Output of a DFT surrogate for known or invented materials (not calculations):

We ran ML-r2SCAN on amorphous As28Ge23Te49 (remark: a learned potential made the glass) and found that its static k value is 22.
When melt-quenched amorphous SnO2-In2O3-ZnO (molar ratio 50.9:24.2:24.8) is calculated with ML-r2SCAN (remark: a learned potential made the glass), the static k value is 15.